A machine-learned model estimated all of the following values to approximate the stated functional; they are not calculations or measurements. Some random noise has been added.

This section concerns a defect pair in Ge (Fd-3m) with a single Al atom replacing Ge next to Sr substituting for Ge (remark: all defects neutral), whose binding energy in ML-predicted HSE06 is 0.8 eV.
Next is one S atom in place of a host Si atom at an interface site in the ZrMo2/Si(111) stack (remark: an idealized interface), where ML-predicted r2SCAN puts the solute segregation energy (energy with the dopant at its preferred interface site less that with it in the semiconductor) at -2.6 eV.
For Al on the Te sublattice adjacent to the Mn-on-Te substitution in monolayer MoTe2 (remark: all defects neutral), the defect-defect binding energy expected from ML-predicted HSE06 is about 0.5 eV.
With the ML-predicted HSE06 functional, the binding energy (energy released when two neutral defects form a neutral pair) for the nearest-neighbour pair of Ag occupying one Si site and Sr substituting for Si in silicon works out to 1.73 eV.
System: In(101) on scheelite-type BaWO4(001) with 1.25 ML of P trapped beneath the film (remark: this method failed a lab check: a work of adhesion's change between two substrates); functional: ML-predicted r2SCAN+rVV10; relaxed work of separation (cost per unit area of detaching the film, with the impurity on the more favourable face): 0.2 J/m2.
If ML-predicted HSE06 is used for Ti at an interstitial site directly beside substitutional H on the O site in InGaZnO4 (remark: all defects neutral), the resulting defect-pair binding energy is 0.37 eV.
The ML-predicted r2SCAN+rVV10 functional places the impurity-modified work of separation for the Ag(111)/HfO2(111) (baddeleyite structure) interface with 8.2 atoms/nm² of S (remark: this method failed a lab check: a work of adhesion's change between two substrates) at about 0.52 J/m².
If ML-predicted HSE06 is used for interstitial Pt directly beside the Ru_W substitutional defect in bulk 2H-WSe2, the resulting defect binding energy (pair and separate parts all uncharged, positive means bound) is 1.0 eV.
We consider the 1NN complex of Ru at a site normally held by Si with substitutional Sb on the Ge site in SiGe, ordered as zinc blende (the real alloy is random), for which the ML-predicted HSE06 neutral-pair binding energy (positive when the pair is more stable than its separate neutral parts) is 1.66 eV.
Based on ML-predicted r2SCAN, the dopant segregation energy (positive if the dopant prefers the semiconductor interior to every interface site) for amorphous Ta0.8Zr0.2O2.4 on SiGe3(001) with substitutional Ga at the interface (remark: an idealized interface; a learned potential made the glass) is estimated at 0.4 eV.
Evaluating the neutral complex binding energy for the first-neighbour pair formed by the Be_Ge substitutional defect and an extra W atom between lattice sites in SiGe, ordered as zinc blende (the real alloy is random) with ML-predicted HSE06 gives about 1.7 eV.
As for an extra Fe atom between lattice sites held at a cluster of four Mg substituted next to a vacancy in silicon, the attachment energy (one extra neutral interstitial joining a neutral cluster, positive if bound) with ML-predicted HSE06 comes out at about 2.9 eV.
Evaluating the pair stabilization energy (energy saved by combining two neutral defects into a neutral complex) for Mo at an interstitial site paired with a single Au atom replacing W at nearest-neighbour distance in bulk 2H-WSe2 with ML-predicted HSE06 gives about 4.94 eV.
At the ML-predicted r2SCAN level, the solute segregation energy (energy with the dopant at its preferred interface site less that with it in the semiconductor) for VGe2 on Si(001) with the F interstitial at the interface (remark: an idealized interface) is about -1.3 eV.
Applied to the Na interstitial and substitutional Na on the Ca site in adjacent positions in the CaF2 lattice, ML-predicted HSE06 gives the binding energy (separated minus paired, all defects neutral) as about 7.4 eV.
Within the ML-predicted HSE06 approximation, the neutral-interstitial binding energy for the complex formed when the Ag_i defect joins the vacancy-dopant cluster Ga2V in silicon takes the value 3.9 eV.
Our ML-predicted HSE06 estimate of the neutral-pair binding energy for Ru at an interstitial site with substitutional Hf on the Ti site as its nearest neighbour in TiO2 (I41/amd) is about 0.6 eV.
Result for a vacancy decorated with one N and two B on adjacent substitutional sites in Ge, ML-predicted HSE06 level, full dissociation energy (cost of separating the cluster into a vacancy and individual dopants, all neutral): about 2.01 eV.
